Output of a DFT surrogate (not first-principles results)

ML-r²SCAN+rVV10 with HSE06 band edges run on AlInN2 (110) [wurtzite (10-10)]/AgGaTe2 (101) heterointerface finished: hole barrier from AlInN2 into AgGaTe2 = -1.43 eV
ML-DFT (r2SCAN) run on DyMgSn(105) surface in I4/mmm finished: work function = 3.78 eV
ML-r²SCAN+U and HSE06 run on CoTi2O2(NO4)2 in P21/c finished: electronic part of the relative permittivity (ε_el) = 3.54
ML-r²SCAN+rVV10 run on amorphous Al2O3–TeO2 (37 mol% Al2O3, 63 mol% TeO2) (remark: a learned potential made the glass) finished: material density = 4.46 g cm⁻³
ML-hybrid DFT (HSE06) run on Sr2SiSe4 in Ama2, Mn on the Si site (remark: further charges may be stable) finished: (+1/0) CTL above the VBM = 0.48 eV
ML-r²SCAN+rVV10 run on SrMg2N2 (0001)/Sr2SnS4 (100) interface, fit 2 (remark: this method failed a lab check) finished: work of separation (WoS) = 0.68 J/m^2
ML-DFT (r2SCAN) run on amorphous Ni63La31P6 (at.%) (remark: a learned potential made the glass; the modulus is about 15% above a fully relaxed glass's) finished: modulus of elasticity in tension = 57 GPa
ML-DFT (r2SCAN) run on RbSrF3 in Pm-3m finished: hole eff. mass = 3.7 m₀